Surrogate-model predictions

According to surrogate r2SCAN+rVV10, trigonal PtTe2 (0001) covered by hexagonal YSi2 (10-11) has a work of separation W_sep of 0.67 J/m^2. At the surrogate r2SCAN+rVV10 level, monoclinic Bi2In4S9 (001) covered by orthorhombic NdScO3 (100) shows a work of separation W_sep of 1.18 J/m^2. At the surrogate r2SCAN+rVV10 level, monoclinic ZrSe3 (001) covered by hexagonal ZnO (11-20) shows a work of separation W_sep of 0.42 J/m^2. According to surrogate r2SCAN+rVV10, rhombohedral BaGeF6 (11-20) covered by trigonal TiS2 (0001) has a work of separation W_sep of 0.23 J/m^2.